ML-r²SCAN predicts that the Sr2NbRh2(112) surface (space group Immm) has an E_vac − EF of 2.92 eV.

ML-r²SCAN gives a single selenium impurity atom in fcc Rh a ΔH_sol (elemental solute reference) of 1.02 eV.

ML-r²SCAN+rVV10 gives amorphous Si65B26Zr9 oxide (remark: a learned potential made the glass) a Young's modulus of elasticity of 52.6 GPa.

ML-r²SCAN+rVV10 gives Ag(111) on Pd2Si(10−11) (Fe2P structure) (remark: this method failed a lab check) an ideal work of separation of 2.16 J/m².

ML-r²SCAN+rVV10 gives Ta(CN2)N (space group Pm) a G of 61 GPa.

ML-r²SCAN+U and HSE06 predicts that Bi2CuPO6 (space group P2_1/c) has a high-frequency dielectric constant of 4.65.

ML-r²SCAN+rVV10 with HSE06 band edges predicts that Pnma NiGe(101) on P-3m1 SnSe2(0001) (remark: this method failed a lab check) has an n-SBH of 0.18 eV.

ML-r²SCAN+U and HSE06 gives Mn2ScSbO6 (space group P1) an εs of 15.1.

ML-PBEsol gives the Cr2PdC(11-20) surface (space group R3m) a surface energy γ of 2.62 J/m².

ML-r²SCAN gives ordered ZnSe0.8S0.2 (space group P3m1) a clamped-ion permittivity ε∞ computed with the r2SCAN functional of 6.07.

ML-HSE06 predicts that Sn3Ge4Si (space group P-43m) has an estimated Eg of 0.55 eV.

ML-r²SCAN gives Lu2Hf2O7 (space group C2/m) a hole effective mass mp* of 2.32 m_e.

ML-r²SCAN+rVV10 predicts that BaAg2SeS (space group I4cm) has a hole effective mass mp* of 0.85 m_e.

ML-r²SCAN with HSE06's shift gives a-La30Ga10O60 (remark: a learned potential made the glass; this method failed a lab check) an estimated Tauc band gap of 4.87 eV.

ML-GW (G0W0 from r²SCAN) predicts that ZnGa4O7 (space group C2/c) has an estimated Eg of 4.79 eV.

ML-r²SCAN+rVV10 predicts that ScSnS3 (space group R3) has a hole effective mass mp* of 1.40 m_e.

ML-r²SCAN+rVV10 gives ZrS (001) deposited on Cu6Sn5 (001) (remark: this method failed a lab check) an ideal work of separation of 0.95 J/m².

ML-r²SCAN+rVV10 predicts that Nb (110)/rutile-structured SnO2 (101) (remark: this method failed a lab check) has an ideal work of separation of 4.42 J/m².

ML-r²SCAN predicts that CaMg2ZnF8 (space group Cmmm) has a G of 39.2 GPa.

ML-r²SCAN predicts that the (010) surface of KCdSBr (space group Pnma) has a surface energy γ of 0.23 J/m².

ML-HSE06 + SOC gives a ZnCdTe (Zn content 31.25%)/Hg0.375Cd0.3125Mg0.3125Te heterostructure (substrate: InAs(001)) (remark: this method failed a lab check) a valence band step from Hg0.375Cd0.3125Mg0.3125Te to Zn0.3125Cd0.6875Te of -0.05 eV.

ML-r²SCAN+rVV10 with HSE06 band edges gives ML SnS supported on Ir (111) (remark: this method failed a lab check) an n-SBH of 0.96 eV.

an ML model of a dielectric-dependent hybrid + SOC predicts that a Sr0.5Pb0.5HfO3/KTaO3 heterostructure (substrate: Ba0.5Pb0.5Zr0.5Ge0.5O3(001)) (remark: this method failed a lab check) has a valence band step from KTaO3 to Sr0.5Pb0.5HfO3 of 0.85 eV.

ML-r²SCAN gives DyBO3 (space group Pnma) (remark: without LO-TO splitting) a highest Γ-point phonon frequency of 1388 1/cm.